Machine-learning estimates for possibly hypothetical materials (not first-principles results):

| formula | symmetry | case | method | remark | result |
|---|---|---|---|---|---|
| Li4SnO4 | Cmcm | aluminum atom occupying a tin lattice site (Al_{Sn}) | ML-DD-RSH-CAM | further charges may be stable | transition level above valence band (0/-1) 3.35 eV |
| PdGa5–AlN(000-1) interface | - | - | ML-r²SCAN | - | interface energy 1.46 J/m² |
| amorphous GeAsTeSe (atomic ratio Ge:As:Te:Se = 10:39:25:26) | - | - | ML-r²SCAN+rVV10 | a learned potential made the glass | formation energy 0.02 eV/atom |
| KRbNiPd2O6 | I4mm | (211) face | ML-r²SCAN+U+rVV10 | - | ionization potential 4.19 eV |
| amorphous Ge26P5Se44Te25 | - | - | ML-r²SCAN | a learned potential made the glass | static dielectric constant 12.5 |
| Ca6Mg2In3Si12Ge | P3m1 | (11-22) face | ML-r²SCAN | - | work function 3.84 eV |
| CsIr2B2 | Fddd | (110) face | ML-r²SCAN+rVV10 | - | work function 3.28 eV |
| Fm-3m Co(111) on R-3c LaAlO3(11-20) | - | - | ML-r²SCAN+rVV10 | this method failed a lab check | work of separation 1.41 J/m² |
| TaAl3–GaAs(110) interface | - | - | ML-r²SCAN | - | interface energy 1.23 J/m² |
| RuNiPt6 | C2/m | - | ML-r²SCAN | - | shear modulus 93 GPa |
| Ca3Mg2Re3H31 | P4/mbm | - | ML-r²SCAN | - | electronic permittivity 3.64 |
| amorphous Y–Si–Al–O (16.2 at.% Y, 15.8 at.% Si, 4.8 at.% Al and 63.2 at.% O) | - | - | ML-r²SCAN | a learned potential made the glass | estimated gap with tail states 4.61 eV |